Machine-learning estimates, not calculations

Calculations on PbTe(100) covered by PrPt2(111) with surrogate r²SCAN+rVV10 (remark: this method failed a lab check: work of separation) yield a work of separation W_sep of 1.8 J/m2.